ML-hybrid DFT (HSE06) gives the point defect Cl_{i} in Sr(ClCN)2 (#15) (remark: further charges may be stable) an acceptor ionization energy (0/−) of 2.27 eV.
ML-DFT (r2SCAN) predicts that a-Ta0.6Si0.4O1.909N0.26 (remark: a learned potential made the glass) has an energy of formation (E_form) of -2.66 eV per atom.
ML-r2SCAN+rVV10 with HSE06 band edges gives P63/mmc Ti2AlN(0001) on Pnma Sr2Si(010) (remark: this method failed a lab check) a barrier height Φ_Bn of 0.16 eV.
ML-r2SCAN+rVV10 gives K3In2AlTe6 (I4/mcm) an electron effective mass of 0.36 m0.